Output of a DFT surrogate for real and hypothetical materials (not simulated directly)

Sr2Pd3Ga2 in C2/m was studied in ML-r2SCAN, where its plasma frequency equals 3.92 eV. Within ML-r2SCAN with HSE06 band edges, a PtGe$_2$ contact to Si(100) (remark: this method failed a lab check) is found to have an electron injection barrier of 0.72 eV. N$_7$Ti$_7$Tl in No. 123 was studied in ML-r2SCAN, where its E$_{form}$ equals -1.66 eV per atom. Be(0001) on Ca-ended CaZrO3(010) (orthorhombic perovskite structure) was studied in ML-r2SCAN+rVV10 with HSE06 band edges, where its electron injection barrier equals 1.84 eV. Within ML-r2SCAN with HSE06 band edges, Hf2Ga3 on Si(001) (remark: this method failed a lab check) is found to have an electron injection barrier of 0.29 eV. a-Si$_2$TeSe$_7$ was studied in ML-r2SCAN+D3 (remark: a learned potential made the glass), where its estimated gap without tail states equals 1.75 eV. a W$_3$Ga/a-HfO$_2$ stack was studied in ML-r2SCAN (remark: a learned potential made the glass; this method failed a lab check), where its metal gate effective work function equals 3.96 eV. The (1 0 0) surface plane of Ge$_7$HfO$_{32}$PbSn$_7$ in No. 4 was studied in an ML model of the study of adsorption in HSE06 (starting from r2SCAN's structures), where its Cl adsorption energy (HSE06) equals 0.79 eV. Within ML-HSE06, Ag$_3$Cl$_6$Tm in No. 148 (remark: 4f levels left out) is found to have an estimated bandgap of 4.25 eV. Within ML-r2SCAN, a Ba$_3$Sc/a-ZrO$_2$ stack (remark: a learned potential made the glass) is found to have an unrelaxed W$_{sep}$ of 3.32 J m-2. amorphous Ge-doped SrO (8 cation % Ge) was studied in ML-r2SCAN with HSE06's shift (remark: a learned potential made the glass; this method failed a lab check), where its estimated Tauc gap energy E$_T$ equals 3.67 eV. Within ML-r2SCAN, ScZn$_4$Zr$_3$ in No. 123 is found to have a bulk modulus of 104 GPa. Within ML-HSE06+D3, BiBrMgO$_2$ in No. 5 is found to have an E$_{form}$ of -1.76 eV per atom. Within ML-r2SCAN+rVV10 with HSE06 band edges, Pm-3m MgAg(110) on Pmn21 Cu3AsS4(010) (remark: this method failed a lab check) is found to have an electron injection barrier of 0.37 eV. amorphous Ta74Zr26 was studied in ML-r2SCAN (remark: a learned potential made the glass), where its formation energy per atom equals 0.20 eV per atom. The (01-11) surface of Ga12BiAs11 in P3m1 (from the bulk band edges) was studied in ML-r2SCAN, where its E$_{vac}$ − E$_{VBM}$ equals 4.73 eV. Ta on La's site in La2CuGaSe5 in Cmc21 was studied in ML-r2SCAN+rVV10 with HSE06 band edges (remark: further charges may be stable), where its (+/0) CTL above the VBM equals 0.88 eV. The (10$\bar{1}$4) surface plane of FeO$_3$Yb in No. 161 was studied in ML-r2SCAN+U, where its E$_{vac}$ − E$_{VBM}$ equals 5.80 eV. Within ML-r2SCAN+rVV10 with HSE06 band edges, Fm$\bar{3}$m Co$_2$FeGa(110) on Ia$\bar{3}$ AgSbF$_6$(110) (remark: this method failed a lab check) is found to have an electron injection barrier of 1.02 eV. Ce6As2Ta3S in C2/m was studied in ML-r2SCAN+rVV10, where its bulk modulus equals 75 GPa. AsLa$_3$O$_3$ in No. 12 (at 300 K) was studied in ML-r2SCAN, where its lattice contribution to thermal conductivity in the isotopically pure limit equals 2.52 W m⁻¹ K⁻¹. Within ML-r2SCAN+rVV10, the (10-12) surface of Sc5Sb3 in P63/mcm is found to have a surface energy σ of 1.13 J m-2. Within ML-r2SCAN+rVV10, Pnnm PtO$_2$(110) covered by Pnma Ru$_4$Si$_3$(001) (remark: this method failed a lab check) is found to have a work of separation of 3.41 J m-2. Sr3VSi2O8 in P21/c was studied in ML-r2SCAN+U, where its shear modulus equals 56 GPa. Ba4Ra2La3As3O18 in R3m was studied in ML-HSE06, where its estimated bandgap equals 5.39 eV. Within ML-r2SCAN+rVV10 with HSE06 band edges, Ni on Sc's site in YScSe3 in C2/m (in the growth that favours it most) (remark: further charges may be stable) is found to have a midgap formation energy of 1.11 eV. Within ML-r2SCAN, quasi-harmonic to first order, AuGaV$_2$ in No. 216 is found to have a r²SCAN orientation-averaged coefficient of linear thermal expansion at 300 K of 12.9 10⁻⁶/K. Within ML-r2SCAN, TiCu on 6H-SiC(0001) is found to have an interface energy per unit area of 1.07 J m-2. Within ML-r2SCAN and r2SCAN+rVV10, S$_{11}$Si$_3$Sr$_5$ in No. 2 is found to have an ε(0) of 11.4. a-Mg$_{22.8}$Si$_{18.7}$O$_{55}$N$_{3.5}$ was studied in ML-r2SCAN (remark: a learned potential made the glass), where its formation energy per atom equals -2.80 eV per atom. Within ML-r2SCAN+rVV10 with HSE06 band edges, the F$\bar{4}$3m GaSb(110)/P4/nmm LaSF(101) heterojunction, fit 2 is found to have a valence band step from LaSF to GaSb of 2.25 eV. The (1 0 3) surface plane of GaInRh$_2$ in No. 123 was studied in ML-r2SCAN, where its WF equals 4.60 eV.